Machine-learning estimates, not calculations

- hexagonal AuSn(10-10) grown on tetragonal CdSiAs2(110): estimated r2SCAN+rVV10 (remark: this method failed a lab check: work of separation) work of separation 1.2 J m-2
- Fm-3m Ir(100) on I41md TaP(001): estimated r2SCAN+rVV10 work of separation 6.3 J m-2
- hexagonal Nb3Se4(10-10) grown on rhombohedral Y2C(10-14): estimated r2SCAN+rVV10 work of separation 1.4 J m-2
- Zn(0001)/Si-terminated W5Si3(110) (W5Si3 structure): estimated r2SCAN+rVV10 (remark: this method has passed no lab check, and failed one on pairs that react) work of separation 1.8 J m-2
- Cu(001)/MgTiO3(10−14) (ilmenite structure): estimated r2SCAN+rVV10 (remark: this method failed a lab check: a work of adhesion's change between two substrates) work of separation 1 J m-2
- Cu3Au(111)/C(001) (diamond structure): estimated r2SCAN+rVV10 (remark: this method failed its lab check) work of separation 2.3 J m-2
- cubic LuRh2(100) grown on rhombohedral PdCoO2(0001): estimated r2SCAN+rVV10 work of separation 4.3 J m-2
- rhombohedral LaCuO3(01-12) grown on cubic YP(100): estimated r2SCAN+rVV10 work of separation 3.6 J m-2
- orthorhombic BaZnF4(010) grown on hexagonal WSe2(0001): estimated r2SCAN+rVV10 work of separation 0.3 J m-2
- cubic Ta(110) grown on hexagonal Na3As(0001): estimated r2SCAN+rVV10 (remark: this method failed a lab check: work of separation) work of separation 1.2 J m-2
- hexagonal BaAg5(10-10) grown on orthorhombic PdSi(011): estimated r2SCAN+rVV10 work of separation 2.1 J m-2
- P4/nmm PaAs2(001) on Pm-3m KNiF3(100): estimated r2SCAN+rVV10 (remark: this method failed a lab check: work of separation) work of separation 0.9 J m-2
- hexagonal Hf(0001) grown on tetragonal MnPt(101): estimated r2SCAN+rVV10 work of separation 4.3 J m-2
- cubic Pt(111) grown on tetragonal Cu2CdSiTe4(110): estimated r2SCAN+rVV10 (remark: this method failed a lab check: work of separation) work of separation 1.8 J m-2
- cubic Pd(100) grown on trigonal BaZnO2(10-10): estimated r2SCAN+rVV10 (remark: this method failed a lab check: work of separation) work of separation 1.5 J m-2
- P63/mmc Cd(0001) on Pnma NiSi(111): estimated r2SCAN+rVV10 work of separation 2 J m-2
- monoclinic ZrO2(11-1) grown on orthorhombic RuAl2(111): estimated r2SCAN+rVV10 work of separation 1.8 J m-2
- cubic TaIr3(100) grown on cubic ZnTe(100): estimated r2SCAN+rVV10 (remark: this method failed a lab check: work of separation) work of separation 2.6 J m-2
- cubic Ni(110) grown on orthorhombic Sr2Si(100): estimated r2SCAN+rVV10 (remark: this method failed a lab check: work of separation) work of separation 2.3 J m-2
- hexagonal Nb2GaC(0001) grown on orthorhombic CoGe2(201): estimated r2SCAN+rVV10 work of separation 4.4 J m-2
- tetragonal W5Si3(100) grown on cubic V3Ge(100): estimated r2SCAN+rVV10 work of separation 3.7 J m-2
- cubic Fe(110) grown on W(110) (Pm-3n): estimated r2SCAN+rVV10 work of separation 5 J m-2
- monoclinic Nb2Se3(10-1) grown on cubic YNi2(100): estimated r2SCAN+rVV10 work of separation 1.8 J m-2
- tetragonal FePt(001) grown on hexagonal Hf5Si3(10-11): estimated r2SCAN+rVV10 work of separation 4.2 J m-2
- tetragonal Nb3Si2(100) grown on orthorhombic Ag3PS4(100): estimated r2SCAN+rVV10 (remark: this method failed a lab check: work of separation) work of separation 2.6 J m-2
- orthorhombic PtF4(110) grown on tetragonal TeO2(110): estimated r2SCAN+rVV10 work of separation 1 J m-2
- cubic NdCd(110) grown on monoclinic Ca3WO6(010): estimated r2SCAN+rVV10 (remark: this method failed a lab check: work of separation) work of separation 1.8 J m-2
- cubic Cu(110) grown on cubic MgPd(110): estimated r2SCAN+rVV10 work of separation 2.8 J m-2
- monoclinic NbSe3(10-1) grown on tetragonal YB4(100): estimated r2SCAN+rVV10 work of separation 1.2 J m-2
- rhombohedral Bi(0001) grown on hexagonal AlN(10-10): estimated r2SCAN+rVV10 (remark: this method failed a lab check: work of separation) work of separation 0.6 J m-2
- cubic Au(110) grown on rhombohedral TlErS2(0001): estimated r2SCAN+rVV10 (remark: this method failed a lab check: work of separation) work of separation 0.6 J m-2
- I4/mmm TiAl3(101) on P63/m Nb3Se4(10-10): estimated r2SCAN+rVV10 work of separation 1.9 J m-2